Properties predicted by machine learning for possibly hypothetical materials (not first-principles results):

AlN/In0.0625Al0.8125Ga0.125N on GaN(0001)
functional: ML-HSE06 + SOC
remark: this method failed a lab check
electron barrier from AlN into In0.0625Al0.8125Ga0.125N: -0.63 eV

In0.75Al0.25Sb/In0.875Ga0.125Sb on In0.25Al0.75Sb(001)
functional: ML-HSE06 + SOC
remark: this method failed a lab check
electron barrier from In0.75Al0.25Sb into In0.875Ga0.125Sb: -0.34 eV